formula; symmetry; system; method; remark; result
Sc5ZnMg6; Immm; neutral Sc vacancy, Sc-rich; ML-r2SCAN meta-GGA; -; E_form 1.6 eV
La2O4(1 0 -1) surface; C2/m, No. 12; -; an ML model of the study of adsorption in HSE06 (starting from r2SCAN's structures); -; adsorption energy E_ads of OH calculated with the HSE06 hybrid functional 1.6 eV
NdKS2; P63/mmc, No. 194; -; ML-r2SCAN and r2SCAN+rVV10; -; ε_inf 4.6
Ga (gallium); Fm-3m, No. 225; isolated Sr impurity; ML-r2SCAN meta-GGA; -; solution energy relative to the elemental solute 0.2 eV
La3Ni8In; R-3; -; ML-r2SCAN meta-GGA; -; plasma energy 2.0 eV
RuAl(110) on Nb-ended Nb2AlC(0001) (211 MAX structure); -; -; ML-r2SCAN+rVV10; this method failed a lab check; interfacial work of separation 5.2 J m⁻²
Ba (barium metal); Fd-3m, No. 227; isolated Ni impurity; ML-r2SCAN meta-GGA; -; solution energy relative to the elemental solute 0.8 eV
AlGa3Ca4; P4/mmm, No. 123; -; ML-r2SCAN meta-GGA; -; ΔHf -0.4 eV per atom
WTeSe; C2/m, No. 12; -; ML-r2SCAN+D4; -; shear elastic modulus 24 GPa
AlGaSb (Al content 25%)–In0.5Al0.4375Ga0.0625As0.875Sb0.125 heterointerface, (001) orientation, at the in-plane lattice constant of GaSb; -; -; ML-HSE06 with spin–orbit coupling; this method failed a lab check; CBM of In0.5Al0.4375Ga0.0625As0.875Sb0.125 relative to Al0.25Ga0.75Sb -0.6 eV
Nb(110)/BaO(110) interface; -; -; ML-r2SCAN+rVV10 with HSE06 band edges; -; n-type Schottky barrier height -0.1 eV
ScB2/AlN(000-1) interface; -; -; ML-r2SCAN meta-GGA; -; energy per unit interface area 1.4 J m⁻²
In0.75Al0.25As/In0.1875Al0.8125As on In0.3125Ga0.6875Sb(001); -; -; ML-HSE06 with spin–orbit coupling; this method failed a lab check; VBM of In0.75Al0.25As relative to In0.1875Al0.8125As 0.1 eV
HfNb3S6; P6322, No. 182; one niobium and one hafnium atom with their lattice sites swapped, charge: 0; ML-r2SCAN meta-GGA; -; formation energy of a close antisite pair 1.4 eV
tetragonal BiOF(001) on orthorhombic Al4CO4(110); -; -; ML-r2SCAN+rVV10; this method failed a lab check; interfacial work of separation 1.0 J m⁻²
C8H11N3O4; P21, No. 4; -; ML-r2SCAN+rVV10; -; ΔHf -0.3 eV per atom